Machine-learned estimates follow: all values approximate what the named method would give, and none is a calculation or measurement. Some random noise has been added.

With exchange and correlation described by ML-predicted r2SCAN, the work of separation after relaxation for the Rh(001)-on-In2O3(110) (bixbyite structure) interface carrying O impurities at 1.1e15 cm⁻² (remark: not checked against measurements) is 0.2 J/m2.
In the ML-predicted r2SCAN+rVV10 description of a film of Rh(111) on MoN(10-11) (δ-MoN structure) with O at 11.6 atoms per nm² at the interface (remark: this method has passed no lab check, and failed one on pairs that react), the work of separation after relaxation is 1.7 J/m2.
The relaxed adhesion energy (work per area to split the interface, minimized over which surface keeps the impurity) that ML-predicted r2SCAN assigns to an interface holding 1.3e15 atoms/cm² of F between Pb(111) and V-ended V2AlC(0001) (211 MAX structure) (remark: not checked against measurements) is 0.2 J/m².
Based on ML-predicted HSE06, the pair binding strength (energy by which the neutral pair lies below its separate neutral constituents) for substitutional Zr as a nearest neighbour of F occupying one Ge site in germanium is estimated at 2.8 eV.
The pair binding strength (energy by which the neutral pair lies below its separate neutral constituents) that ML-predicted HSE06 assigns to a complex of Sr at a site normally held by Ge and one Ni atom in place of a host Ge atom at nearest-neighbour separation in SiGe is 0.9 eV.
For the interface between Pb(001) and Si-ended A15-type Mo3Si(110) containing H at an areal density of 6.4 nm^-2 (remark: this method has passed no lab check, and failed one on pairs that react), the relaxed work of separation (cost per unit area of detaching the film, with the impurity on the more favourable face) at the ML-predicted r2SCAN+rVV10 level of theory is 1.0 J/m2.
The ML-predicted r2SCAN prediction for the relaxed work of adhesion of Ga(010)/TaB(111) (CrB structure) with 0.62 ML of Cl between film and substrate (remark: not checked against measurements) is 0.9 J/m2.
Applied to Si on the O sublattice in the first coordination shell of one Sc atom in an interstitial position in SrTiO3 (I4/mcm) (remark: all defects neutral), ML-predicted HSE06 gives the defect-pair binding energy as about 1.5 eV.
With the ML-predicted r2SCAN functional, the interfacial segregation energy (energy at the preferred interface site, taking the semiconductor interior as zero) for B substituting for Si at the amorphous Ti0.8B0.2O1.63N0.18/SiGe(001) interface (remark: an idealized interface; a learned potential made the glass) works out to 0.0 eV.
For the pair binding energy for a pair of adjacent defects in germanium comprising the Se-on-Ge substitution and the Pd-on-Ge substitution (remark: all defects neutral), the ML-predicted HSE06 value is 1.3 eV.
For a system consisting of a single O interstitial sitting between the ScSi film and the SiGe(001) surface (remark: an idealized interface), the ML-predicted r2SCAN energy of segregation (dopant at the optimal interface site minus dopant in the semiconductor) is -2.7 eV.
The value we adopt for the ML-predicted HSE06 neutral-interstitial binding energy of a single Te4V defect in germanium with an extra Fe atom between lattice sites attached is about 1.7 eV.
We consider the 1NN complex of the Br_O substitutional defect with an interstitial S atom in wurtzite ZnO, for which the ML-predicted HSE06 binding energy (neutral pair relative to its separate neutral parts, positive if bound) is 1.0 eV.
ML-predicted r2SCAN+rVV10 | a film of TiAl(101) on HfO2(001) (tetragonal zirconia structure) with O at a dose of 6.5e14 cm^-2 at the interface (remark: this method failed a lab check: a work of adhesion's change between two substrates) | relaxed separation work | 1.8 J/m2
In the ML-predicted r2SCAN description of the Cu(001)/Sb2O3(100) (valentinite structure) junction incorporating a sheet density of 1.1e15 N atoms per cm² (remark: not checked against measurements), the work of separation after relaxation is 0.0 J/m2.
